Output of a DFT surrogate for known or invented materials (not calculations):

formula & method & remark & density [g/cm³] \\
\hline
non-crystalline Si$_{21.2}$Mg$_{5.4}$Ti$_{4.7}$B$_{4.7}$O$_{64.1}$ & ML-r2SCAN+rVV10 & a learned potential made the glass & 2.5 \\
amorphous Ti51Al45Ta4 oxide & ML-r2SCAN+rVV10 & a learned potential made the glass & 3.9 \\
amorphous Zn45Sn40Al15 oxide & ML-r2SCAN+rVV10 & a learned potential made the glass & 5.8 \\
amorphous Y72Al22B6 oxynitride with 37% N & ML-r2SCAN+rVV10 & a learned potential made the glass & 4.6 \\
non-crystalline Zn$_{31}$Sn$_{6.6}$Hf$_{6.1}$O$_{56.3}$ & ML-r2SCAN+rVV10 & a learned potential made the glass & 6.5 \\
non-crystalline Hf$_{17.3}$B$_{16.6}$Si$_{2.2}$O$_{63.9}$ & ML-r2SCAN+rVV10 & a learned potential made the glass & 6.0 \\
non-crystalline Hf–Si–O–N (25.3 at.% Hf, 12.5 at.% Si, 35.5 at.% O and 26.7 at.% N) & ML-r2SCAN+rVV10 & a learned potential made the glass & 7.8 \\
amorphous Ni67As33 oxide & ML-r2SCAN+rVV10 & a learned potential made the glass & 5.0 \\